Surrogate-model predictions (not calculations).

## Ir(001) on Ti-ended Ti2SC(0001) (211 MAX structure)
ML-r2SCAN+rVV10 results
remark: this method failed a lab check
work of separation W_sep: 6.31 J m⁻²

## Pd(111) on MgSiN2(100) (β-NaFeO2 structure)
ML-r2SCAN+rVV10 results
remark: this method failed a lab check
work of separation W_sep: 2.39 J m⁻²

## CaSnO3(001) covered by Cr(110)
ML-r2SCAN+rVV10 results
remark: this method failed a lab check
work of separation W_sep: 3.35 J m⁻²

## TaB(111) covered by Rh(111)
ML-r2SCAN+rVV10 results
remark: this method failed a lab check
work of separation W_sep: 5.32 J m⁻²

## V-ended V3Si(001) covered by Hf(0001)
ML-r2SCAN+rVV10 results
remark: this method failed a lab check
work of separation W_sep: 4.17 J m⁻²

## C49-type TiSi2(001) covered by Ni(001)
ML-r2SCAN+rVV10 results
remark: this method failed a lab check
work of separation W_sep: 4.65 J m⁻²

## MoSi2(001) covered by Rh(001)
ML-r2SCAN+rVV10 results
remark: this method failed a lab check
work of separation W_sep: 5.43 J m⁻²

## V-ended V2AlC(0001) covered by V(110)
ML-r2SCAN+rVV10 results
remark: this method failed a lab check
work of separation W_sep: 5.47 J m⁻²

## LaScO3(001) covered by K(110)
ML-r2SCAN+rVV10 results
remark: this method failed a lab check
work of separation W_sep: 0.44 J m⁻²

## KTaO3(110) covered by Ni(001)
ML-r2SCAN+rVV10 results
remark: this method failed a lab check
work of separation W_sep: 1.39 J m⁻²

## BaF2(111) covered by CoAl(110)
ML-r2SCAN+rVV10 results
remark: this method failed a lab check
work of separation W_sep: 0.53 J m⁻²

## OsO2(101) covered by Mg(0001)
ML-r2SCAN+rVV10 results
remark: this method failed a lab check
work of separation W_sep: 3.16 J m⁻²

## Fe(110) on SiC(10−10) (4H structure)
ML-r2SCAN+rVV10 results
remark: this method failed a lab check
work of separation W_sep: 3.66 J m⁻²

## MoC(10−11) covered by Pb(111)
ML-r2SCAN+rVV10 results
remark: this method failed a lab check
work of separation W_sep: 1.82 J m⁻²

## NaCl(110) covered by Zn(0001)
ML-r2SCAN+rVV10 results
remark: this method failed a lab check
work of separation W_sep: 0.37 J m⁻²

## YPO4(100) covered by Li(110)
ML-r2SCAN+rVV10 results
remark: this method failed a lab check
work of separation W_sep: 0.85 J m⁻²